Output of a DFT surrogate (not first-principles results).

ML-r2SCAN meta-GGA run on BaLa14Y in #38 finished: bulk modulus = 21.5 GPa
ML-r²SCAN+rVV10 run on amorphous In–Ge–As–Te (17 at.% In, 34 at.% Ge, 20 at.% As and 29 at.% Te) (remark: a learned potential made the glass) finished: formation energy = -0.02 eV/atom